Every entry in this file is a machine-learned estimate of what the listed functional would return, not a calculated or measured result. Some random noise has been added.

The ML-predicted r2SCAN value of the segregation energy per dopant atom for the CuS2 (relaxed from COD 9000742)/Si(110) interface with substitutional P (remark: an idealized interface) is -0.61 eV.
Question: For a pair of adjacent defects in Ga2O3 comprising N at a site normally held by O and Zr occupying one Ga site, what is the binding energy (separated minus paired, all defects neutral) in ML-predicted HSE06? Answer: 2.6 eV.
For the binding energy (neutral pair relative to its separate neutral parts, positive if bound) for a defect pair in SiGe, ordered as zinc blende (the real alloy is random) with a single H interstitial next to the La_Ge substitutional defect, the ML-predicted HSE06 value is 2.52 eV.
If ML-predicted HSE06 is used for one Nb atom in place of a host Zn atom next to the Si_S substitutional defect in zinc-blende ZnS (remark: all defects neutral), the resulting defect-pair binding energy is 4.3 eV.
For the bulk-to-interface segregation energy of the ScNiSi/Si(001) interface with Mg at a site normally held by Si (remark: an idealized interface), ML-predicted r2SCAN yields -2.6 eV.
Estimated work of separation (relaxed, with the impurity staying on whichever surface gives the lower energy) for Ti-ended Ti5Si3(0001) (Mn5Si3 structure) covered first with an amount of F equivalent to 1/4 ML and then with Nb(110) (remark: this method has passed no lab check, and failed one on pairs that react) (ML-predicted r2SCAN+rVV10): about 2.4 J/m².
Our ML-predicted HSE06 estimate of the binding energy (neutral pair relative to its separate neutral parts, positive if bound) for a defect pair in cuprite Cu2O with interstitial Zr next to an interstitial Cl atom is 2.9 eV.
As for Au at an interstitial site attached to the InV cluster in silicon (remark: all defects neutral), the incremental interstitial binding energy with ML-predicted HSE06 comes out at 4.60 eV.
The value we adopt for the ML-predicted HSE06 binding energy (energy released when two neutral defects form a neutral pair) of the Zn interstitial and H at a site normally held by Si on neighbouring sites in SiGe, ordered as zinc blende (the real alloy is random) is 4.1 eV.
Going by ML-predicted r2SCAN, the segregation energy (negative when the best interface site is more stable than a site inside the semiconductor) for a substitutional As atom at the plane of contact between FeB4 (relaxed from COD 1512396) and Si(110) (remark: an idealized interface) should be about -0.61 eV.
For the first-neighbour pair formed by the S_i defect and the S-on-O substitution in bixbyite Y2O3, the association energy (energy released on pairing, with all species neutral) at the ML-predicted HSE06 level of theory is about 0.4 eV.
Note that the ML-predicted r2SCAN+rVV10 relaxed work of adhesion for an interface holding N at 3/4 monolayer coverage between Ni(001) and β-NaFeO2-type LiGaO2(010) (remark: this method failed a lab check: a work of adhesion's change between two substrates) is about 0.87 J/m².
For the incremental binding energy (separate cluster and interstitial minus the combined complex, all neutral) of germanium containing an extra W atom between lattice sites attached to the NV complex, ML-predicted HSE06 yields 4.97 eV.
What does ML-predicted HSE06 give for the capture energy (drop in energy on adding one neutral interstitial to the neutral cluster) of one Nb atom in an interstitial position added to the vacancy-centred NV cluster in silicon? about 3.4 eV.
The ML-predicted HSE06 result for the neutral-pair binding energy (positive when the pair is more stable than its separate neutral parts) of the nearest-neighbour configuration of the Au_i defect and O at a site normally held by N in β-Si3N4 is about 2.37 eV.
Our ML-predicted r2SCAN estimate of the interfacial segregation energy for Hf at an interstitial site at an interface site in the V (bcc)/Si(110) stack (remark: an idealized interface) is -3.0 eV.
According to ML-predicted r2SCAN, the impurity-modified work of separation for the Pb(111)/rock salt-type NaCl(110) junction incorporating 3.7e14 atoms/cm² of B (remark: not checked against measurements) equals 0.2 J/m².
